Estimated by a model fitted to DFT

1. 4H-SiC (space group No. 186), P-Sc pair (PC–ScC): surrogate HSE06 (remark: shallow levels aren't counted) (2+/+) charge transition level above the VBM 0.89 eV
2. 2H-WSe2 (space group P63/mmc), Ga on W's site next to Na on W's site: ML-estimated HSE06 (remark: shallow levels aren't counted) (−/2−) charge transition level above the VBM 0.7 eV
3. ZnO, Sc-Ni pair (Sc(Zn)–Niᵢ): ML-estimated HSE06 (remark: shallow levels aren't counted) (2+/+) charge transition level below the CBM 0.88 eV
4. zinc blende ZnS (space group No. 216), W diffusing interstitially, +1 charge state: surrogate r2SCAN migration barrier 1.04 eV
5. theta-Al₂O₃, Mn-H pair (Mn(Al)–Hᵢ): ML-HSE06 (remark: shallow levels aren't counted) (2+/+) charge transition level above the VBM 1.08 eV
6. MgO (space group Fm-3m), C on O's site next to a vacancy of O: ML-predicted HSE06 (remark: shallow levels aren't counted) (6+/4+) charge transition level above the VBM 0.92 eV
7. InGaZnO4 (space group P2/m), W on In's site next to Y on In's site, an ordered alloy: estimated HSE06 pairing energy (W(In)³⁺ + Y(In)⁰ -> (W(In)–Y(In))³⁺, energy cost of separating the pair) 0.18 eV
8. wurtzite AlN (space group P63mc), Ca on Al's site next to interstitial Li: estimated HSE06 pairing energy (Ca(Al)⁰ + Liᵢ⁺ -> (Ca(Al)–Liᵢ)⁺, energy cost of separating the pair) 0.46 eV